Surrogate-model predictions

Q: What does surrogate r²SCAN+rVV10 give for orthorhombic CaSnO$_3$ (001) covered by Sc$_5$Si$_3$ (10-10) (remark: this method failed a lab check: work of separation)?
A: The work per unit area to separate the interface into two free surfaces is 4.4 J/m^2.